# Learned estimates of DFT results for real and hypothetical materials

When the Mn3Ga (112)/CaAl4O7 (100) interface is calculated with ML-r2SCAN+rVV10 (remark: this method failed a lab check), the work of separation (WoS) is 0.8 J m⁻². We ran ML-HSE06 + SOC on the interface of AlP0.6875As0.3125 with InSb, coherently strained to (001)-oriented InP (remark: this method failed a lab check) and found that its Ec(InSb) - Ec(AlAs0.3125P0.6875) is 0.1 eV.